Surrogate-model predictions

{"formula": "Fm-3m Ir2P (111)/Fm-3m Ag (111)", "xc": "surrogate r2SCAN+rVV10", "W_sep [J/m2]": 2.5}
{"formula": "Pm-3m LaMg (100)/P63/mmc Ti (10-10)", "xc": "surrogate r2SCAN+rVV10", "W_sep [J/m2]": 2.37}
{"formula": "Cu (111) on Sc-terminated aluminium diboride-structured ScB2 (11−21)", "xc": "surrogate r2SCAN+rVV10", "remark": "this method has passed no lab check, and failed one on pairs that react", "W_sep [J/m2]": 2.43}
{"formula": "Sc (0001) on rock salt-structured ZrC (001)", "xc": "surrogate r2SCAN+rVV10", "remark": "this method has passed no lab check, and failed one on pairs that react", "W_sep [J/m2]": 2.85}
{"formula": "Fm-3m Ir (111)/C2/m Ni3Sn4 (001)", "xc": "surrogate r2SCAN+rVV10", "W_sep [J/m2]": 3.55}
{"formula": "Pm-3m YPd3 (110)/Fddd Ag2SO4 (011)", "xc": "surrogate r2SCAN+rVV10", "remark": "this method failed a lab check: work of separation", "W_sep [J/m2]": 2.63}
{"formula": "Cmc21 Zn2PN3(100) on Cmcm Ta3N5(110)", "xc": "surrogate r2SCAN+rVV10", "W_sep [J/m2]": 1.56}
{"formula": "Cmcm ZrGe2 (010)/I-42m NiSi3P4 (100)", "xc": "surrogate r2SCAN+rVV10", "remark": "this method failed a lab check: work of separation", "W_sep [J/m2]": 2.31}
{"formula": "I4/m Nb5Te4(100) on Fd-3m HfMo2(110)", "xc": "surrogate r2SCAN+rVV10", "W_sep [J/m2]": 2.09}
{"formula": "Pbcn V2C (110)/R-3 BaSnF6 (01-12)", "xc": "surrogate r2SCAN+rVV10", "remark": "this method failed a lab check: work of separation", "W_sep [J/m2]": 2.82}
{"formula": "I41/amd Mo2N(001) on Pm-3m NdZn(100)", "xc": "surrogate r2SCAN+rVV10", "W_sep [J/m2]": 2.94}
{"formula": "Fm-3m Au (111)/I41/a BaWO4 (101)", "xc": "surrogate r2SCAN+rVV10", "remark": "this method failed a lab check: work of separation", "W_sep [J/m2]": 0.42}